Zr (space group P63/mmc), (21-30) surface plane | an ML model of the study of adsorption in HSE06+D4 (starting from r2SCAN+rVV10's structures) | adsorption energy of sulfur from HSE06 with the D4 dispersion correction -3.88 eV
PtTi intermetallic (space group P63/mmc), (20-21) surface plane | ML-RPBE | ΔE_Cl (RPBE) -2.03 eV
TiIr6Ga5 intermetallic (space group Immm), (001) surface plane | an ML model of the study of adsorption in HSE06 (starting from r2SCAN+rVV10's structures) | HSE06 adsorption energy of CO -1.50 eV
Ce2GdSi2 (space group P4/mbm), (201) surface | ML-RPBE | RPBE adsorption energy of OH -2.11 eV
VAu5 intermetallic (space group Cmmm), (010) surface plane | ML-r2SCAN | r2SCAN-calculated chlorine adsorption energy ΔE_Cl -0.53 eV
YNiGa (space group Pnma), (101) surface | ML-r2SCAN | r2SCAN-calculated adsorption energy E_ads for CO -2.27 eV
barium gallium nitride (Ba3GaN3) (space group P21/c), (100) surface plane | an ML model of the study of adsorption in HSE06+D4 (starting from r2SCAN's structures) | adsorption energy of sulfur from HSE06 with the D4 dispersion correction -2.19 eV
magnesium hafnium tantalum nitride (Mg2HfTa3N6) (space group P63/mcm), (10-12) surface plane | an ML model of the study of adsorption in HSE06 (starting from r2SCAN's structures) | DFT-HSE06 adsorption energy of atomic hydrogen -1.32 eV
SrNi4Ga2 intermetallic (space group I4/mcm), (100) surface plane | ML-RPBE | RPBE adsorption energy of CH3 0.59 eV
Sc3Ni2Ga intermetallic (space group Fd-3m), (110) surface plane | ML-r2SCAN | r2SCAN-calculated hydrogen adsorption energy ΔE_H -1.19 eV
GaO (space group Pmmn), (111) surface | ML-r2SCAN | r2SCAN-calculated adsorption energy E_ads for NH3 -1.20 eV
Ni3P (space group Pnma), (011) surface | ML-RPBE | ΔE_O (RPBE) 0.63 eV
rhenium nickel silicide (Re2NiSi2) (space group Immm), (121) surface plane | an ML model of the study of adsorption in HSE06+D4 (starting from r2SCAN's structures) | HSE06-D4 adsorption energy of OH -0.85 eV
Cr2GaC (space group P63/mmc), (10-10) surface | ML-RPBE | ΔE_N (RPBE) -0.23 eV
Zr2Rh3In intermetallic (space group P-3m1), (10-10) surface plane | ML-RPBE | ΔE_H (RPBE) -0.53 eV
Ca2Rh3PtSi4 (space group P-4m2), (112) surface | an ML model of the study of adsorption in HSE06+D4 (starting from r2SCAN's structures) | HSE06-D4 adsorption energy of CO -1.86 eV
HgSO3 (space group P21/m), (100) surface | ML-RPBE | ΔE_H (RPBE) 0.92 eV
Cr3As2 (space group P-1), (01-1) surface | ML-r2SCAN | r2SCAN-calculated oxygen adsorption energy ΔE_O -0.40 eV
AcCoZn intermetallic (space group P-62m), (11-21) surface plane | an ML model of the study of adsorption in HSE06+D4 (starting from r2SCAN's structures) | HSE06-D4 adsorption energy of CO -2.27 eV
Ti3W intermetallic (space group P21/m), (001) surface plane | ML-RPBE | ΔE_H (RPBE) -0.72 eV
ScPtIn (space group P-62m), (11-21) surface | ML-RPBE | ΔE_H (RPBE) -0.34 eV
ThCuAu8 intermetallic (space group Cmcm), (111) surface plane | ML-RPBE | RPBE adsorption energy of CH3 0.69 eV
HfFe5Cu3Pd intermetallic (space group Pm-3m), (111) surface plane | ML-r2SCAN | r2SCAN-calculated adsorption energy E_ads for CH3 0.05 eV
Al2Cr3FeMo2 intermetallic (space group Fm-3m), (110) surface plane | ML-RPBE | RPBE adsorption energy of CH3 0.30 eV